Calculated results with some random noise added

At the approximate HSE06 level, the As_Si-Zr_Si pair in alpha-quartz SiO2 in P3221 (remark: the host may rearrange around As_Si–Zr_Si(-1)) shows a ε(+1/-1) − E_V of 4.3 eV.
At the approximate HSE06 level, S on O's site next to interstitial Li in monoclinic HfO2 (remark: a level of S_O–Li_i may be missing) shows a binding energy associated with S_O(+2) + Li_i(+1) → S_O–Li_i(+3) of -0.26 eV.
At the approximate HSE06 level, an O interstitial beside a S atom occupying an O site in beta-Ga2O3 in C2/m (remark: S_O–O_i(+2) has rearranged away from the named sites) shows a ε(+2/0) above the valence band maximum of 1.97 eV.
According to approximate HSE06, Na in interstitial configuration carrying total charge +1 in In0.5Ga0.5As, with In and Ga in alternate (001) planes (the real alloy is mostly random) has a hopping barrier for long-range diffusion (within the (0 0 1) plane) of 0.79 eV.